Machine-learning estimates, not calculations

Within ML-HSE06, the Mg_Zn-Sc_Zn complex in InGaZnO4 [P2/m] (an ordered alloy) is found to have a Fermi-level-dependent binding energy at the conduction band's bottom of 0.05 eV.